Formula, Symmetry, System, Method, Remark, Result
Zn3Al2F12, "P-421m, No. 113", -, ML-r2SCAN, -, predicted E_g 5.7 eV
Sc3Ru11B4, Pbam, -, ML-r2SCAN, -, predicted E_g 0.0 eV
LaAl11GaAuO20, "P1, No. 1", -, ML-DD-r2SCANH, -, predicted E_g 4.8 eV
KBiO2, C2, -, ML-r2SCAN+rVV10, without LO-TO splitting, ω_max(Γ) 572 cm⁻¹
"CdSe0.6875S0.3125/ZnTe interface, (110) orientation, at the in-plane lattice constant of In0.375Ga0.625As", -, -, ML-HSE06 + spin-orbit coupling, this method failed a lab check, band offset VBM(first layer) − VBM(second layer) -1.0 eV
NaGaTeO5, Pm, (010) surface, ML-r2SCAN, -, ionization energy 7.0 eV
Rb2Co3Se4, "Fmmm, No. 69", vanadium dopant on a cobalt site, ML-r2SCAN+rVV10 with HSE06 band edges, further charges may be stable, acceptor ionization energy (-/0) 1.9 eV
Pb3MgS4, "P4/mmm, No. 123", -, ML-HSE06, -, predicted E_g 0.8 eV
Ca6La9Al5N3O2, Pm-3m, -, ML-PBEsol, -, predicted E_g 0.0 eV
Ir(001)/SrHfO3(001) interface, -, -, ML-r2SCAN+rVV10, this method failed a lab check, ideal work of separation (W_sep) 2.0 J m⁻²
Ti0.7Nb0.3O0.624N1.018 glass, -, -, ML-r2SCAN+rVV10, a learned potential made the glass, per-atom formation energy -2.0 eV per atom
Ti5Sb3N, "C2, No. 5", -, ML-r2SCAN, -, bulk modulus 118 GPa